Estimates for ideal, clean interfaces

| formula | functional | remark | result |
|---|---|---|---|
| Al (100) [Fm-3m]/InVO4 (010) [Cmcm] interface | ML-predicted r2SCAN+rVV10 | this method failed a lab check: work of separation | interface separation energy 1.69 J/m² |
| F-43m SiGe(110) on Pm-3m KZnF3(110) | ML-predicted r2SCAN+rVV10 | - | interface separation energy 1.42 J/m² |
| ScAl3 (111) [Pm-3m]/Ni2In3 (0001) [P-3m1] interface | ML-predicted r2SCAN+rVV10 | - | interface separation energy 1.83 J/m² |
| Y3TaO7 (010) [C2221]/MgSc2S4 (100) [Fd-3m] interface | ML-predicted r2SCAN+rVV10 | - | interface separation energy 1.71 J/m² |
| I4/mmm NbPd3(101) on P21/m Ir4Si5(001) | ML-predicted r2SCAN+rVV10 | - | interface separation energy 4.21 J/m² |
| SrY2O4 (001) [Pnma]/ZnSe (110) [F-43m] interface | ML-predicted r2SCAN+rVV10 | - | interface separation energy 0.66 J/m² |
| CoGa (111) [Pm-3m]/Co2MnGa (111) [Fm-3m] interface | ML-predicted r2SCAN+rVV10 | - | interface separation energy 5.66 J/m² |
| CoSi2 (111) [Fm-3m]/NbRh3 (110) [Pm-3m] interface | ML-predicted r2SCAN+rVV10 | - | interface separation energy 4.29 J/m² |
| InGaAs2 (100) [P-4m2] [zincblende (110)]/SrCl2 (111) [Fm-3m] interface | ML-predicted r2SCAN+rVV10 | - | interface separation energy 0.33 J/m² |
| R-3m Ba2PCl(10-14) on Fm-3m KCl(100) | ML-predicted r2SCAN+rVV10 | - | interface separation energy 0.55 J/m² |
| Ti5Si3 (10-10) [P63/mcm]/Ti3InN (110) [Pm-3m] interface | ML-predicted r2SCAN+rVV10 | - | interface separation energy 4.57 J/m² |
| HfSi (210) [Pnma]/BeAl2O4 (101) [Pnma] interface | ML-predicted r2SCAN+rVV10 | this method failed a lab check: work of separation | interface separation energy 1.51 J/m² |
| ZnSb2O6 (100) [P42/mnm]/PbS (100) [Fm-3m] interface | ML-predicted r2SCAN+rVV10 | - | interface separation energy 0.6 J/m² |
| ScTe (10-10) [P63/mmc]/CaAgP (10-10) [P-62m] interface | ML-predicted r2SCAN+rVV10 | this method failed a lab check: work of separation | interface separation energy 1.29 J/m² |
| interface between La (001) and ZrO2 (101) (tetragonal zirconia type) | ML-predicted r2SCAN+rVV10 | this method failed a lab check: a work of adhesion's change between two substrates | work of interfacial separation per unit area 1.42 J/m² |
| R-3m Sb(0001) on P-3m1 SnS2(0001) | ML-predicted r2SCAN+rVV10 | this method failed a lab check: work of separation | interface separation energy 0.29 J/m² |